compound, space group, case, functional, remark, result
monoclinic MgIn2F8, "Cm, no. 8", -, ML-r2SCAN with spin–orbit coupling, -, conduction-band spin splitting Δc 0.0 meV
orthorhombic GdCo2BiO6, "Pbam, no. 55", "point defect Bi_Co, in the growth regime where the defect forms most readily", ML-r2SCAN with HSE06 band edges, further charges may be stable, formation energy in the +1 charge state with the Fermi level at the valence band maximum 1.08 eV
PH4Cd2F5, P21/m, -, ML-HSE06 hybrid DFT, -, estimated band gap including spin-orbit coupling 4.52 eV
Ag(001) on Ti-ended Ti2AlC(0001) (211 MAX structure), -, -, ML-r2SCAN+rVV10, this method failed a lab check, adhesion work (no more than twice the surface energy of the metal) 2.62 J m⁻²